These calculated values have been blurred a little, so none is exact

* diamond cubic Si (space group Fd-3m), As_Si-Cl_i pair: approximate HSE06 ε(+2/0) referenced to the valence band edge 0.4 eV
* monoclinic ZrO2, nearest-neighbor pair of N at an O site and substitutional F on the O sublattice: approximate HSE06 (remark: F_O–N_O(+5) may not be converged) thermodynamic +5/+3 level above the valence band 1.16 eV
* wurtzite GaN, Ca on Ga's site next to P on N's site: approximate HSE06 (remark: Ca_Ga–P_N can rearrange into a lower defect) transition level for 0/-1 relative to the VBM 0.7 eV
* α-Al2O3, Si_Al-V_O pair: approximate HSE06 (remark: Si_Al–v_O(-3) can rearrange into a lower defect; Si_Al–v_O can rearrange into a lower defect) -2/-3 ionization level above the VBM 6.84 eV
* wurtzite AlN, Sc_Al-Sc_Al pair: approximate HSE06 transition level above valence band (0/-1) 5.39 eV
* zinc-blende GaSb, Te on Sb's site next to a vacancy of Ga: approximate HSE06 transition level above valence band (0/-1) -0.45 eV
* bixbyite In2O3, substitutional Hf on the In site as a nearest neighbour of a single N atom replacing O: approximate HSE06 (+2/+1) level measured from the valence band maximum 2.09 eV
* anatase (TiO2), nearest-neighbor pair of a H_i interstitial and a N atom occupying an O site: approximate HSE06 (remark: the host may rearrange around N_O–H_i(+8); N_O–H_i(+8) may not be converged; N_O–H_i(+6) may not be converged) transition level for +8/+6 relative to the VBM 1.14 eV
* diamond, C_i-H_i pair: approximate HSE06 transition level for 0/-1 relative to the VBM 4.17 eV
* Hf0.5Zr0.5O2 in hafnia's polar orthorhombic form, with Hf and Zr in alternate (001) planes, Y on the Hf site beside Ta in place of one Hf atom: approximate HSE06 E(0/-1) − E_VBM 4.76 eV
* hexagonal La2O3, single Al atom replacing La with the Al-on-La substitution as its nearest neighbour: approximate HSE06 (remark: some electrons of Al_La–Al_La(-2) may be the host's own) 0/-2 ionization level above the VBM 5.24 eV
* ferroelectric orthorhombic HfO2, C at an O site next to C in place of one O atom: approximate HSE06 (remark: the host may rearrange around C_O–C_O(+6); C_O–C_O(+6) may not be converged; C_O–C_O(+4) may not be converged; a level of C_O–C_O may be missing) thermodynamic +6/+4 level above the valence band 1.65 eV
* 4H-SiC (space group P63mc), As on the Si site paired with an O interstitial: approximate HSE06 ε(+1/-1) − E_V 1.69 eV
* orthorhombic Si2N2O, complex of an O atom occupying a N site and the N vacancy: approximate HSE06 (remark: O_N–v_N(-4) may not be converged; at or just beyond a band edge in HSE06) -2/-4 ionization level above the VBM 6.26 eV
* zinc-blende GaP (space group F-43m), nearest-neighbour configuration of the Zn-on-Ga substitution and Zn substituting for Ga: approximate HSE06 -1/-2 ionization level above the VBM 0.04 eV
* cubic BN, vacancy on the nitrogen site beside silicon on the boron site: approximate HSE06 +2/+1 ionization level above the VBM 2.95 eV